Approximate values from a learned model for real and hypothetical materials (not calculations)

TaN (100)/1L-GaTe junction | ML-r2SCAN+rVV10 | unrelaxed work of separation: 1.34 J/m²
monoclinic C3H3F3NaNO3S (P2_1/c) | ML-r2SCAN+rVV10 | estimated band gap: 6.23 eV
ZrNi3/GaP (110) metal-semiconductor junction | ML-r2SCAN | interface energy: 0.59 J/m²
P42/mnm SnO2(101) on R-3m NaN3(01-12) | ML-r2SCAN+rVV10 (remark: this method failed a lab check) | work of separation: 0.88 J/m²
tetragonal barium potassium scandium oxide (Ba2KScO4) (P4/mmm), absolute temperature 300 K | ML-r2SCAN | isotopically pure lattice thermal conductivity: 2.70 W/(m K)
MoTa2C (Cmcm), (100) surface | ML-r2SCAN | work function: 4.10 eV
amorphous Si0.96Zr0.04ON0.67 | ML-r2SCAN+rVV10 (remark: a learned potential made the glass) | density: 2.75 g/cm³
Ti5Sn3/Ge (110) metal-semiconductor junction | ML-r2SCAN with HSE06 band edges (remark: this method failed a lab check) | electron barrier: 0.55 eV
Ta (100)/SnS (100) interface | ML-r2SCAN+rVV10 with HSE06 band edges (remark: this method failed a lab check) | electron barrier: 0.26 eV
monoclinic intermetallic Pt2Zn4Au5 (C2/m) | ML-r2SCAN | formation energy: -0.27 eV/atom
rhombohedral silver bismuth titanium oxide (AgBiTi2O6) (R3m) | ML-DD-r2SCANH with spin-orbit coupling | estimated band gap: 3.68 eV
a-Zr0.8Sc0.2O1.9 gate dielectric on GaN | ML-r2SCAN with hybrid band edges (remark: a learned potential made the glass; this method failed a lab check) | electron barrier: 1.39 eV
orthorhombic O3ZnSn5(101) surface (Imm2) | ML-r2SCAN+rVV10 | surface energy: 0.46 J/m2
monoclinic Sc4Be5Co5Cu3Ir3 (Cm) | ML-r2SCAN | plasma frequency: 2.60 eV
tetragonal La4Al2Si6Ni7Pd (I4/mmm) | ML-r2SCAN | plasma frequency: 4.09 eV
Ir (100)/1L-MoSe2 junction | ML-r2SCAN+rVV10 | unrelaxed work of separation: 1.51 J/m²
Rh2TlAs2 (I4/mmm), Tl and Rh on each other's sites, charge: 0 | ML-r2SCAN | energy to exchange two nearby atoms: 2.98 eV
Rb2Se (111)/SiC2N4 (111) heterointerface | ML-r2SCAN+rVV10 with HSE06 band edges | valence offset (film less substrate): 1.62 eV
Y5AgBeBa (Fmmm) | ML-r2SCAN | bulk modulus: 36.1 GPa
rhombohedral barium nickel silicide (Ba2NiSi) (R3m) | ML-r2SCAN+rVV10 | formation energy: -0.35 eV/atom
monoclinic magnesium zinc cadmium selenide (MgZn2CdSe4) (C2/c), (110)-oriented surface | ML-RPBE | adsorption energy of C by RPBE: 4.69 eV
LaMg2ZnP3 (P63/mmc) | ML-HSE06 | formation energy: -0.94 eV/atom
film of BaPd (010) on CdCl2 (0001) | ML-r2SCAN+rVV10 (remark: this method failed a lab check) | work of separation: 0.56 J/m²
monoclinic lutetium orthoborate (LuBO3) (P2_1/m) | ML-r2SCAN | hole mass: 1.89 m_e